Learned estimates of DFT results for materials that may not exist.

amorphous Si37.4Ca7.1O2.8N52.7 by ML-r2SCAN+rVV10 (remark: a learned potential made the glass) => energy of formation -1.26 eV atom⁻¹
junction between K0.5Ag0.5NbO3 and SrZrO3, pseudomorphic on La0.5Bi0.5ScO3(001) by an ML model of a dielectric-dependent hybrid + spin-orbit coupling (remark: this method failed a lab check) => valence band offset ΔEv (positive if lower in SrZrO3) 0.87 eV
amorphous B35Ba35C30 oxide by ML-DFT (r2SCAN) (remark: a learned potential made the glass) => low-frequency dielectric constant 9.1
K2O (110) [Fm-3m]/BaTiO3 (100) [P4mm] junction by ML-r2SCAN+rVV10 (remark: this method failed a lab check) => interfacial work of separation 2.30 J m-2
film of crystalline HfZr on a-Al2O3 by ML-DFT (r2SCAN) (remark: a learned potential made the glass) => unrelaxed W_sep 4.02 J m-2
amorphous Si19Ga13Ge10Se58 by ML-r2SCAN+D3 (remark: a learned potential made the glass) => ΔEf -0.36 eV atom⁻¹
junction between β-Ga2O3 and β-(Al0.75Ga0.25)2O3, pseudomorphic on β-Ga2O3(−201) by an ML model of a dielectric-dependent hybrid + spin-orbit coupling (remark: this method failed a lab check) => conduction band offset ΔEc (positive if lower in β-Ga2O3) 1.21 eV
PrB2O4I (P-1) by ML-DFT (r2SCAN) => ε(0) 9.1
Sc2Se3 (scandium(III) selenide) (Fddd, orthorhombic), Hf(Sc) by an ML model of the study of a defect (r2SCAN, against HSE06's band edges) (remark: further charges may be stable) => ΔEf of the defect at midgap under optimal growth conditions for its formation -0.65 eV
LiAsSe3 (C2/m, monoclinic) by ML-r2SCAN and r2SCAN+rVV10 => ε(0) 13.1
amorphous As21Sb9Bi53S17 by ML-r2SCAN+rVV10 (remark: a learned potential made the glass) => mass per unit volume 6.71 g cm⁻³
amorphous Te-Sb-S-Se (24 at.% Sb, 19 at.% S and 7 at.% Se, balance Te) by ML-r2SCAN+rVV10 (remark: a learned potential made the glass) => Young modulus 20.2 GPa
La2Zr2O7 (110) [Fd-3m]/HfO2 (010) [Pbca] junction by ML-r2SCAN+rVV10 (remark: this method failed a lab check) => interfacial work of separation 1.46 J m-2
amorphous Ge72Pd28 oxide by ML-r2SCAN+rVV10 (remark: a learned potential made the glass) => mass per unit volume 4.23 g cm⁻³
CeFr2F8 (R3m, rhombohedral) by ML-DFT (r2SCAN) => valence-band hole effective mass 15.6 m_0
La10Ge3S3 (P-62m) by ML-DFT (r2SCAN) => estimated band gap Eg 0.00 eV
UCs2F6 (C2/m, monoclinic) by ML-PBEsol+U (remark: without LO-TO splitting) => ω_max(Γ) 480 cm^-1
junction between Sr0.5Pb0.5HfO3 and KNbO3, pseudomorphic on Ba0.5Sr0.5HfO3(001) by an ML model of a dielectric-dependent hybrid + spin-orbit coupling (remark: this method failed a lab check) => valence band offset ΔEv (positive if lower in KNbO3) 0.42 eV
Tb2O2Te (101) [I4/mmm] with an AlAs (110) [F-43m] overlayer by ML-r2SCAN+rVV10 with HSE06 band edges (remark: 4f levels left out) => valence band offset ΔEv (positive if lower in Tb2O2Te) -0.71 eV
Mo3TaHf4C8 (P2/m, monoclinic) by ML-DFT (r2SCAN) => estimated band gap Eg 0.00 eV
Ti3Rh5 contact on β-Ga2O3 (001) by ML-r2SCAN with HSE06 band edges (remark: this method failed a lab check) => n-SBH 0.19 eV
TiCu2I3(100) surface (C2/m, monoclinic) by ML-DFT (r2SCAN) => surface energy 0.03 J m-2
GaAlO2F2 (P-1, triclinic) by ML-r2SCAN and r2SCAN+rVV10 => ε(0) 7.9
PbCd5O10Bi2(111) surface (Pnma, orthorhombic) by ML-DFT (r2SCAN) => surface energy 0.69 J m-2